Machine-learning estimates, not calculations

## Im-3m Ta(110) on Pnnm RuAs2(010)
surrogate r2SCAN+rVV10 results
remark: this method failed a lab check: work of separation
interface separation energy: 3.92 J/m2

## Cmcm Pd3S(001) on top of Pm-3m Ba3SnO(100)
surrogate r2SCAN+rVV10 results
interface separation energy: 2.46 J/m2

## P-3m1 PtSe2(0001) on top of Cc Cu2SiS3(010)
surrogate r2SCAN+rVV10 results
remark: this method failed a lab check: work of separation
interface separation energy: 0.26 J/m2

## P42/mnm RuO2(110) on Fm-3m PbSe(110)
surrogate r2SCAN+rVV10 results
remark: this method failed a lab check: work of separation
interface separation energy: 0.84 J/m2

## P213 CoSi(110) on top of Pm-3m SrTiO3(110)
surrogate r2SCAN+rVV10 results
remark: this method failed a lab check: work of separation
interface separation energy: 1.27 J/m2

## I4/mcm Zr2Si(001) on R-3m Ba2PCl(10-14)
surrogate r2SCAN+rVV10 results
remark: this method failed a lab check: work of separation
interface separation energy: 1.37 J/m2

## Pm-3n W(110) on top of Pnma ThS2(011)
surrogate r2SCAN+rVV10 results
remark: this method failed a lab check: work of separation
interface separation energy: 2.52 J/m2

## Fm-3m Co2MnSn(111) on top of Fd-3m LuRh2(100)
surrogate r2SCAN+rVV10 results
interface separation energy: 4.15 J/m2

## Fd-3m TiW(100) [bcc (100)] on P42/mnm GeO2(100)
surrogate r2SCAN+rVV10 results
remark: this method failed a lab check: work of separation
interface separation energy: 4.12 J/m2

## Pm-3m Ca3SnO(110) on top of Cmcm InI(010)
surrogate r2SCAN+rVV10 results
interface separation energy: 0.77 J/m2

## R-3m Bi2Te2S(0001) on top of P-3m1 SrZn2P2(0001)
surrogate r2SCAN+rVV10 results
interface separation energy: 0.5 J/m2

## Im-3m Na(111) on Fd-3m MgCu2(111)
surrogate r2SCAN+rVV10 results
interface separation energy: 1.39 J/m2

## P4/mbm Mo3B2(100) on P-4m2 CdZnTe2(001) [zincblende (100)]
surrogate r2SCAN+rVV10 results
remark: this method failed a lab check: work of separation
interface separation energy: 2.5 J/m2

## Fm-3m Ir(100) on top of P-4m2 HgCdTe2(100) [zincblende (110)]
surrogate r2SCAN+rVV10 results
remark: this method failed a lab check: work of separation
interface separation energy: 2.36 J/m2

## Fm-3m Co(100) on top of I4/mcm Cr5B3(101)
surrogate r2SCAN+rVV10 results
interface separation energy: 5.5 J/m2

## P4/nmm BaHCl(101) on top of P-3m1 SrMg2As2(10-11)
surrogate r2SCAN+rVV10 results
interface separation energy: 0.71 J/m2

## R-3c Ti2O3(11-20) on top of Fm-3m NdTe(100)
surrogate r2SCAN+rVV10 results
interface separation energy: 1.31 J/m2

## Fm-3m DyH2(111) on Fd-3m NdPt2(111)
surrogate r2SCAN+rVV10 results
interface separation energy: 2.16 J/m2

## P-3m1 TiTe2(0001) on P63/mmc BaAgP(0001)
surrogate r2SCAN+rVV10 results
remark: this method failed a lab check: work of separation
interface separation energy: 0.71 J/m2

## Ta(110) on NaCl(110) (rock salt structure)
surrogate r2SCAN+rVV10 results
remark: this method failed a lab check: a work of adhesion's change between two substrates
work of interfacial separation per unit area: 0.66 J/m2

## R-3m CdCl2(0001) on R-3m Sb2Te3(0001)
surrogate r2SCAN+rVV10 results
interface separation energy: 0.21 J/m2

## Im-3m Fe(100) on top of I41/amd YSi2(101)
surrogate r2SCAN+rVV10 results
interface separation energy: 4.12 J/m2

## Fm-3m Ag(111) on top of Pna21 LiB3O5(100)
surrogate r2SCAN+rVV10 results
remark: this method failed a lab check: work of separation
interface separation energy: 0.51 J/m2

## I-43d Y2C3(110) on top of P4mm BaTiO3(110)
surrogate r2SCAN+rVV10 results
remark: this method failed a lab check: work of separation
interface separation energy: 2.03 J/m2

## P6/mmm HfB2(0001) on top of Cmmm Ta5B6(010)
surrogate r2SCAN+rVV10 results
interface separation energy: 6.25 J/m2

## NiSi(011) (MnP type)–Al(111) interface
surrogate r2SCAN+rVV10 results
remark: this method has passed no lab check, and failed one on pairs that react
work of interfacial separation per unit area: 2.33 J/m2

## Pnma Ni2Si(100) on top of Fm-3m HfO2(110)
surrogate r2SCAN+rVV10 results
remark: this method failed a lab check: work of separation
interface separation energy: 1.76 J/m2

## Fm-3m ZrB12(110) on top of Fm-3m ScB12(110)
surrogate r2SCAN+rVV10 results
interface separation energy: 6.21 J/m2

## Pm-3m NbIr3(100) on Fm-3m CaF2(111)
surrogate r2SCAN+rVV10 results
remark: this method failed a lab check: work of separation
interface separation energy: 0.8 J/m2

## P42/mmc PtS(101) on top of Pnma Sr3GeO(100)
surrogate r2SCAN+rVV10 results
interface separation energy: 1.76 J/m2

## P63/mmc Ti2GaC(0001) on top of Pnnm CaCl2(100)
surrogate r2SCAN+rVV10 results
remark: this method failed a lab check: work of separation
interface separation energy: 1.13 J/m2

## Fm-3m HfC(100) on top of Pm-3m ThTe(111)
surrogate r2SCAN+rVV10 results
interface separation energy: 1.79 J/m2